| formula | method | remark | interface separation energy [J/m²] |
|---|---|---|---|
| CaF2(111)/monoclinic Ga2O3(100) junction | ML-r2SCAN+rVV10 | this method failed a lab check | 0.66 |
| KCl(100)/NbAs(001) junction | ML-r2SCAN+rVV10 | this method failed a lab check | 0.84 |
| NiSb(0001)/TiS3(001) junction | ML-r2SCAN+rVV10 | this method failed a lab check | 1.84 |
| RbO(001)/Cu2O(110) junction | ML-r2SCAN+rVV10 | this method failed a lab check | 0.76 |
| Ia-3 Dy2O3(110) on Pnma BeAl2O4(010) | ML-r2SCAN+rVV10 | this method failed a lab check | 1.89 |
| TaC(100)/PbF4(001) junction, fit 2 | ML-r2SCAN+rVV10 | this method failed a lab check | 3.20 |
| P6/mmm YGa2(0001) on Cmcm Ta3N5(001) | ML-r2SCAN+rVV10 | this method failed a lab check | 3.09 |
| GeS(100)/triclinic HfZrO4(001) [baddeleyite (001)] junction | ML-r2SCAN+rVV10 | this method failed a lab check | 0.59 |
| La2TiO5(001)/tetragonal HfO2(101) junction | ML-r2SCAN+rVV10 | this method failed a lab check | 1.86 |
| Rh(110)/RuIn3(100) junction | ML-r2SCAN+rVV10 | this method failed a lab check | 3.98 |
| YAlO3(001)/Te(10-10) junction | ML-r2SCAN+rVV10 | this method failed a lab check | 0.44 |
| Sb(0001)/NiSb(10-11) junction | ML-r2SCAN+rVV10 | this method failed a lab check | 1.49 |
| P-6m2 MoC(10-11) on P-421c Pd4S(100) | ML-r2SCAN+rVV10 | this method failed a lab check | 4.35 |
| Pm-3m FeCo(110) on I-42d MgGeP2(001) | ML-r2SCAN+rVV10 | this method failed a lab check | 2.67 |
| BeO(10-10)/BiGaO3(001) junction | ML-r2SCAN+rVV10 | this method failed a lab check | 1.10 |
| P6/mmm LaGa2(0001) on P63/mmc Li3P(10-10), fit 2 | ML-r2SCAN+rVV10 | this method failed a lab check | 1.17 |